Estimates for ideal, clean interfaces

We ran surrogate r²SCAN+rVV10 on cubic argon(110) on top of cubic copper(I) chloride (110) and found that its work of separation is 0.17 J/m².
We ran surrogate r²SCAN+rVV10 on orthorhombic trinickel boride (010) on top of trigonal BaMg$_2$P$_2$(0001) (remark: this method failed a lab check: work of separation) and found that its work of separation is 2.65 J/m².
We ran surrogate r²SCAN+rVV10 on trigonal CaIr$_2$P$_2$(10$\bar{1}$0) on top of cubic cesium lead fluoride (100) and found that its work of separation is 0.98 J/m².
When hexagonal Ta$_4$AlC$_3$(0001) on top of trigonal IrGe$_4$(0001) is calculated with surrogate r²SCAN+rVV10, the work of separation is 4.01 J/m².
When cubic lithium selenide (111) on top of tetragonal rubidium azide (100) is calculated with surrogate r²SCAN+rVV10, the work of separation is 0.43 J/m².
When tetragonal NbPd$_3$(101) on top of hcp osmium(10$\bar{1}$0) is calculated with surrogate r²SCAN+rVV10, the work of separation is 6.12 J/m².
We ran surrogate r²SCAN+rVV10 on tetragonal MnPd(110) on top of monoclinic Ir$_4$Si$_5$(100) and found that its work of separation is 3.09 J/m².
We ran surrogate r²SCAN+rVV10 on Pm-3m CoAl(110) on P4/nmm SnO(001) (remark: this method failed a lab check: work of separation) and found that its work of separation is 1.37 J/m².
When P63/mcm Zr5Al3C(10-10) on I4/mcm BaTe2(112) is calculated with surrogate r²SCAN+rVV10 (remark: this method failed a lab check: work of separation), the work of separation is 1.77 J/m².
When rhombohedral arsenic(0001) on top of trigonal Sb$_2$Te(0001) is calculated with surrogate r²SCAN+rVV10, the work of separation is 0.32 J/m².
When I4/mcm Mo5Si3(100) on I41md TaP(001) is calculated with surrogate r²SCAN+rVV10, the work of separation is 5.02 J/m².
We ran surrogate r²SCAN+rVV10 on tetragonal tin(110) on top of tetragonal Ag$_2$BaGeS$_4$(110) (remark: this method failed a lab check: work of separation) and found that its work of separation is 1.05 J/m².
When antiperovskite Ti$_3$AlN(100) on top of tetragonal Ca$_4$As$_2$O(001) is calculated with surrogate r²SCAN+rVV10 (remark: this method failed a lab check: work of separation), the work of separation is 1.1 J/m².
We ran surrogate r²SCAN+rVV10 on tetragonal tungsten disilicide (001) on top of cubic lanthanum oxide (110) (remark: this method failed a lab check: work of separation) and found that its work of separation is 1.47 J/m².
When cubic zirconium nitride (100) on top of cubic trimolybdenum silicide (110) is calculated with surrogate r²SCAN+rVV10, the work of separation is 3.16 J/m².
We ran surrogate r²SCAN+rVV10 on Pm-3m LaZn(110) on F-43m LuNiSb(100) (remark: this method failed a lab check: work of separation) and found that its work of separation is 1.95 J/m².
When Pnma Pt2Ge3(001) on Pm-3n V3Ge(100) is calculated with surrogate r²SCAN+rVV10, the work of separation is 3.19 J/m².
When L12 VRh$_3$(100) on top of cubic Co$_2$MnSi(110) is calculated with surrogate r²SCAN+rVV10, the work of separation is 4.96 J/m².
We ran surrogate r²SCAN+rVV10 on hexagonal Zr$_5$Si$_3$(10$\bar{1}$0) on top of orthorhombic bismuth indate (100) (remark: this method failed a lab check: work of separation) and found that its work of separation is 3.79 J/m².
We ran surrogate r²SCAN+rVV10 on 4H-structured silicon carbide (10$\bar{1}$0) with a bismuth(0001) overlayer (remark: this method failed its lab check) and found that its work of separation is 1.2 J/m².
We ran surrogate r²SCAN+rVV10 on P63/mmc TaS2(0001) on Cmcm InPO4(001) (remark: this method failed a lab check: work of separation) and found that its work of separation is 0.54 J/m².
We ran surrogate r²SCAN+rVV10 on cubic germanium(111) on top of cubic rubidium hexachlorotellurate (111) and found that its work of separation is 0.4 J/m².
When 4H-CdBr$_2$(0001) [4H polytype] on top of tetragonal AlInAs$_2$(100) [zincblende (110)] is calculated with surrogate r²SCAN+rVV10, the work of separation is 0.18 J/m².
We ran surrogate r²SCAN+rVV10 on cubic strontium zirconate (100) on top of tetragonal CZTSe(100) and found that its work of separation is 0.46 J/m².